{"formula": "Ga(010) in contact with LaOBr(001)", "xc": "ML-r2SCAN+rVV10", "remark": "this method failed a lab check", "ideal work of separation (W_sep) [J/m^2]": 0.23}
{"formula": "As1 Pt10 Rh2 Sc1 Ti1", "sg": "#119", "xc": "ML-r2SCAN", "unscreened plasma frequency [eV]": 3.35}